Crystal, Symmetry, Functional, Result
NbCuIn2, Ima2, ML-r2SCAN meta-GGA, average linear thermal expansion coefficient at 300 K 12 ppm/°C
Sc4Al4TlIn6IrO24, P2_1/c, "ML-r²SCAN, quasi-harmonic to first order", mean linear thermal expansion coefficient at 300 K from r2SCAN 7 ppm/°C